Compound & Theory & Remark & Threshold voltage shift [V] \\
\hline
(Ga,Lu)O$_x$-inserted amorphous SiO$_2$/HfO$_2$ (inserted cations: 50% Ga, 50% Lu) & ML-r²SCAN & a learned potential made the glass; this method failed a lab check; the HfO2 is largely crystalline & -0.078 \\
(Nb,Ge)O$_x$-inserted amorphous SiO$_2$/HfO$_2$ (inserted cations: 50% Nb, 50% Ge) & ML-r²SCAN & a learned potential made the glass; this method failed a lab check; the HfO2 is largely crystalline & -0.146 \\
amorphous SiO2/HfO2 with an oxide layer of 75% Sc and 25% C & ML-r²SCAN & a learned potential made the glass; this method failed a lab check; the HfO2 is largely crystalline & -0.178 \\
amorphous SiO2/HfO2 with an oxide layer of 75% Ce and 25% Zr & ML-r²SCAN & a learned potential made the glass; this method failed a lab check; the HfO2 is largely crystalline & -0.440 \\
(Ag,Ga)O$_x$-inserted amorphous SiO$_2$/HfO$_2$ (inserted cations: 75% Ag, 25% Ga) & ML-r²SCAN & a learned potential made the glass; this method failed a lab check; the HfO2 is largely crystalline & -0.795 \\
a-SiO$_2$/a-HfO$_2$ interface with B–Sn oxide interlayer (cation ratio 50:50, total cation dose 3.6×10¹⁴ cm⁻²) & ML-r²SCAN & a learned potential made the glass; this method failed a lab check; the HfO2 is largely crystalline & -0.084 \\
(Tc,In)O$_x$-inserted amorphous SiO$_2$/HfO$_2$ (inserted cations: 75% Tc, 25% In) & ML-r²SCAN & a learned potential made the glass; this method failed a lab check; the HfO2 is largely crystalline & -0.183 \\
(Al,Li)O$_x$-inserted amorphous SiO$_2$/HfO$_2$ (inserted cations: 75% Al, 25% Li) & ML-r²SCAN & a learned potential made the glass; this method failed a lab check; the HfO2 is largely crystalline & -0.293 \\
(Be,Sn)O$_x$-inserted amorphous SiO$_2$/HfO$_2$ (inserted cations: 50% Be, 50% Sn) & ML-r²SCAN & a learned potential made the glass; this method failed a lab check; the HfO2 is largely crystalline & 0.024 \\
amorphous SiO2/HfO2 with an oxide layer of 75% Nd and 25% La & ML-r²SCAN & a learned potential made the glass; this method failed a lab check; the HfO2 is largely crystalline & -0.597 \\
amorphous SiO2/HfO2 with an oxide layer of 75% In and 25% Ba & ML-r²SCAN & a learned potential made the glass; this method failed a lab check; the HfO2 is largely crystalline & -0.603 \\
(Na,Ho)O$_x$-inserted amorphous SiO$_2$/HfO$_2$ (inserted cations: 75% Na, 25% Ho) & ML-r²SCAN & a learned potential made the glass; this method failed a lab check; the HfO2 is largely crystalline & -1.347 \\